compound, symmetry, system, theory, remark, result
(0001) Sc₃CuAs₈ surface, R3̄, -, ML-r2SCAN+rVV10, -, surface energy 0.79 J/m²
ZnGeTe, Immm, -, ML-r2SCAN+rVV10, -, predicted band gap 0.00 eV
La3Al2GaRh2O12, P21, "La migration by the interstitial mechanism, charge: 2, path: the easiest", ML-HSE06 on a learned potential's paths, -, migration barrier 1.11 eV
La5AsP4, Immm, (001) surface, ML-DFT (r2SCAN), -, work function 3.61 eV
Zn₃Ba in contact with HfO₂, -, -, ML-DFT (r2SCAN), a learned potential made the glass, unrelaxed work of separation 1.82 J/m²
SrSn₂SeS₂, Immm, carriers: holes, "ML-HSE06 with spin-orbit coupling where it matters, averaged at 300 K, over all directions", -, mean hole mass in HSE06 0.142 mₑ
Zn, Fd-3m, dilute Cu solute, ML-DFT (r2SCAN), -, heat of solution from its element 0.10 eV
Mg31NiO32, Pm-3m, -, ML-r2SCAN+U, -, shear modulus 136 GPa
ZnFe₃CoAs₄Rh₃, C2, -, ML-DFT (r2SCAN), -, bulk modulus 137 GPa
amorphous Co76B14Fe10, -, -, ML-DFT (r2SCAN), a learned potential made the glass; the modulus is about 15% above a fully relaxed glass's, Young's modulus 166 GPa
(211) CoMn surface, Pm3̄m, -, ML-DFT (r2SCAN), -, adsorption energy of Cl by r2SCAN -2.09 eV
La5CuS8, I-4, La on S's site, ML-DD-RSH-CAM, further charges may be stable, transition level above valence band (0/-1) 2.10 eV
Ca₂NiGe₂, P4/mbm, -, ML-DFT (r2SCAN), -, predicted band gap 0.00 eV
Ni₂Mo₃N₆, P6₃/mcm, -, ML-DFT (r2SCAN), -, shear modulus 134 GPa
(101) Ba₃CaF₈ surface, I4/mmm, from the bulk band edges, ML-hybrid DFT (HSE06), -, ionization energy 8.63 eV
Sc₈Mn₄B₈N₃, P4/mnc, -, ML-DFT (r2SCAN), -, formation energy -1.00 eV per atom
ScCuPt₂, P6₃/mmc, "neutral Sc vacancy (V_Sc), at the Sc-rich extreme", ML-DFT (r2SCAN), -, formation energy 4.20 eV
nickel, Fm3̄m, dilute-limit Sr incorporation, ML-DFT (r2SCAN), -, heat of solution from its element 3.68 eV
Ra₄Ca₂SmB₃O₁₂, Pmmm, -, ML-DFT (r2SCAN), -, bulk modulus 94 GPa
GaP (110) contacted by NiAl, -, -, ML-DFT (r2SCAN), -, interface energy 1.29 J/m²
MoCu2, P6/mmm, (0001) surface, ML-DFT (r2SCAN), -, work function 4.56 eV
LaMg₃Sc₆Pd₂Au₁₂, I4̄, -, ML-DFT (r2SCAN), -, formation energy -0.78 eV per atom
MgZnSe2, Cm, "Al on Mg's site, in the growth that favours it most", ML-r2SCAN+rVV10 with HSE06 band edges, further charges may be stable, formation energy with Fermi level in mid gap -0.39 eV
Bi₂OS₂ (001) [P4/nmm]/SrO₂ (001) [I4/mmm] heterostructure, -, -, ML-r2SCAN+rVV10 with HSE06 band edges, -, valence offset (film less substrate) 0.76 eV
BeGa₂SnAs₄, I4̄2m, "Be vacancy migration, ion charge: 2, path: the easiest", ML-HSE06 on a learned potential's paths, -, migration barrier 2.33 eV
La₀.₄₇Al₀.₄Ba₀.₁₃O₁.₄₃₅ glass, -, -, ML-r2SCAN+rVV10, a learned potential made the glass, formation energy -3.47 eV/atom
TaN (100) [Fm3̄m] deposited on HfSe₂ (0001) [P3̄m1], -, -, ML-r2SCAN+rVV10 with HSE06 band edges, this method failed a lab check, electron barrier 0.16 eV
(111) manganese nickel nitride surface, Pm3̄m, -, ML-DFT (r2SCAN), -, work function 4.76 eV
(001) Y₄NiPt₃ surface, Pm, -, an ML model of the study of adsorption in HSE06 (starting from r2SCAN's structures), -, adsorption energy of H2O by HSE06 -0.83 eV
SrMg₇Si₅, Imm2, -, ML-DFT (r2SCAN), -, plasma frequency 2.60 eV
CdBe₄O₅, I4̄m2, -, ML-r2SCAN and r2SCAN+rVV10, -, electronic permittivity 3.52
(101) Al₄Si₃O₁₂ surface, I4₁22, from the bulk band edges, ML-hybrid DFT (HSE06), -, ionization energy 9.02 eV